## SrIr2O6 (P-31m)
ML-DFT (r2SCAN) results
second-order elastic constant C44: 39.7 GPa

## VPt5 (Cmmm)
ML-DFT (r2SCAN) results
ε2^inter(1 eV): 66

## Th24Se3S21O16 (I4/mmm)
ML-r2SCAN+rVV10 results
ε2^inter(2 eV): 0.80

## GaTiAsO6 (P321)
ML-DFT (r2SCAN) results
highest infrared-active longitudinal optical mode frequency: 816 cm-1

## YLu2Au6 (P2/m)
ML-DFT (r2SCAN) results
mean atomic volume: 20.3 Å³ per atom

## SrCa2MnSi2O8 (P-3)
ML-r2SCAN shifted to the HSE06 gap results
birefringence at 589 nm: 0.0153

## Mg3Ag3Ga8 (Pm-3m)
ML-DFT (r2SCAN) results
ε2^inter(2 eV): 29.7

## NaCaAlCl6 (P312)
ML-DFT (r2SCAN) results
non-SOC r2SCAN band gap: 5.65 eV

## Ba3Mn2PtO9 (P-3m1), at a temperature of 300 K
ML-r2SCAN+U results
median mean free path Λ of thermal energy carriers: 26.7 nm

## La8ZrTiAs10 (I4)
ML-r2SCAN+rVV10 results
visible transmittance T_vis at a film thickness of 10 nm: 38.3 %

## Zn5RuPd2 (Pbam)
ML-DFT (r2SCAN) results
reflectance at 450 nm: 50.4 %

## CaTl2 (P63/mmc)
ML-DFT (r2SCAN) results
ε2^inter(1.25 eV): 42.8

## Ca4As2S (Fd-3m), at a temperature of 300 K
ML-r2SCAN+rVV10 results
lattice heat diffusivity: 3.19 mm²/s

## NdIrS3 (Pnma)
ML-DFT (r2SCAN) results
maximum longitudinal phonon frequency at the Gamma point: 371 cm-1

## CoSBr4 (Cmcm)
ML-r2SCAN+U results
lattice vibrational free energy at 50 K: 23.6 meV per atom

## BaInSnH (P3m1)
ML-DFT (r2SCAN) results
αel: 22.2 Å³ per formula unit